Machine-learning estimates, not calculations

compound	functional	remark	work of separation [J/m²]
ZnF2 (100) [P42/mnm]/Na3OCl (100) [Pm-3m] interface	ML-estimated r²SCAN+rVV10	-	1.38
YB6 (111) [Pm-3m]/Zr2InN (0001) [P63/mmc] interface	ML-estimated r²SCAN+rVV10	-	3.5
TaB2 (10-11) [P6/mmm]/TmMg (110) [Pm-3m] interface	ML-estimated r²SCAN+rVV10	-	3
Ta3AlC2 (0001) [P63/mmc]/Hf2Si (101) [I4/mcm] interface	ML-estimated r²SCAN+rVV10	-	4.46
Lu (10-10) [P63/mmc]/Cr3C (010) [Pnma] interface	ML-estimated r²SCAN+rVV10	-	4.22
NbB2 (0001) [P6/mmm]/Co (110) [Fm-3m] interface	ML-estimated r²SCAN+rVV10	-	4.68
Cu3Al (001) [Pmmn]/CaZn2P2 (10-11) [P-3m1] interface	ML-estimated r²SCAN+rVV10	this method failed a lab check: work of separation	1.32
HfRu (110) [Pm-3m]/ZrGe2 (010) [Cmcm] interface	ML-estimated r²SCAN+rVV10	-	3.81
Pd2Ge (10-10) [P-62m]/Sr3BiN (110) [Pm-3m] interface	ML-estimated r²SCAN+rVV10	this method failed a lab check: work of separation	1.46
TaB (001) [Cmcm]/CoSn (0001) [P6/mmm] interface	ML-estimated r²SCAN+rVV10	-	4.71
Co (10-11) [P63/mmc]/Cu2CdGeTe4 (110) [I-42m] interface	ML-estimated r²SCAN+rVV10	this method failed a lab check: work of separation	1.88
Tl (0001) [P63/mmc]/Ta3Al2C (100) [P4132] interface	ML-estimated r²SCAN+rVV10	-	1.9
Hf5Si3 (10-10) [P63/mcm]/ZnSnP2 (110) [I-42d] interface	ML-estimated r²SCAN+rVV10	this method failed a lab check: work of separation	2.82
film of Pb (111) on TaN-terminated Ta2N (−12−11)	ML-estimated r²SCAN+rVV10	this method has passed no lab check, and failed one on pairs that react	1.91
Fm-3m ThP(100) on P42/mnm MnO2(100)	ML-estimated r²SCAN+rVV10	this method failed a lab check: work of separation	2.73
ScAlO3 (001) [Pnma]/Cu2GeS3 (010) [Cc] interface	ML-estimated r²SCAN+rVV10	-	1.39
P213 RhSi(110) on Pm-3m TiRe(110)	ML-estimated r²SCAN+rVV10	-	4.22
Li (100) [Im-3m]/CoSi (100) [P213] interface	ML-estimated r²SCAN+rVV10	-	2.11
I41/amd Sn(100) on P21/c Ag2SiS3(10-1)	ML-estimated r²SCAN+rVV10	this method failed a lab check: work of separation	0.53
Be(0001) on LaB6(111) (calcium hexaboride structure)	ML-estimated r²SCAN+rVV10	this method has passed no lab check, and failed one on pairs that react	2.16
P41212 SiO2(001) on I-42m Ag2BaGeS4(001)	ML-estimated r²SCAN+rVV10	-	1.43
CuS (0001) [P63/mmc]/Ga2Se3 (010) [Cc] interface	ML-estimated r²SCAN+rVV10	this method failed a lab check: work of separation	0.61
Pt5Se4 (001) [P21/c]/Cu3TaSe4 (110) [P-43m] interface	ML-estimated r²SCAN+rVV10	this method failed a lab check: work of separation	0.72
Pm-3m PrCd(111) on Pnma YScO3(110)	ML-estimated r²SCAN+rVV10	this method failed a lab check: work of separation	1.75
Pm-3m TmIn3(100) on Immm LiC(011)	ML-estimated r²SCAN+rVV10	this method failed a lab check: work of separation	0.86
MgI2 (0001) [P-3m1]/CsF (100) [Fm-3m] interface	ML-estimated r²SCAN+rVV10	-	0.15
BaTiO3 (110) [P4mm]/SrZnF4 (001) [I41/a] interface	ML-estimated r²SCAN+rVV10	-	1.16
Sr3Sn2O7 (100) [Cmcm]/Cu2CdSnS4 (001) [I-42m] interface	ML-estimated r²SCAN+rVV10	-	0.75
FeAl3Si2 (110) [Pbcn]/TaNi3 (010) [Pmmn] interface	ML-estimated r²SCAN+rVV10	-	4.67
film of In (101) on NbO (110)	ML-estimated r²SCAN+rVV10	this method has passed no lab check, and failed one on pairs that react	2.15
NbGa3 (001) [I4/mmm]/HfSi (210) [Pnma] interface	ML-estimated r²SCAN+rVV10	-	2.75
Lu (0001) [P63/mmc]/Hf2Ge (211) [I4/mcm] interface	ML-estimated r²SCAN+rVV10	-	2.97